Estimates for ideal, clean interfaces

Formula  Method  Remark  Work of separation [J/m^2]
TaN(10-10) [P-6m2] covered by PtSn(10-11) [P63/mmc]  ML-predicted r2SCAN+rVV10  -  1.43
YI3(0001) [R-3] covered by Cu(111) [Fm-3m]  ML-predicted r2SCAN+rVV10  this method failed a lab check: work of separation  0.36
Im-3m Nb(110) on I4/mmm NbPd3(001)  ML-predicted r2SCAN+rVV10  -  5.06
MnF2(100) [P42/mnm] covered by SiO2(101) [P41212]  ML-predicted r2SCAN+rVV10  -  1.83